Compound & Functional & Interface energy [J/m²] \\
\hline
AuGa on AlAs(110) & ML-r2SCAN & 0.77 \\
MoRh3 on ZnSe(001) & ML-r2SCAN & 1.35 \\
Nb3Te4 on BP(110) & ML-r2SCAN & 1.65 \\
ScIr/Si(111) interface, with interfacial O & ML-r2SCAN & -0.86 \\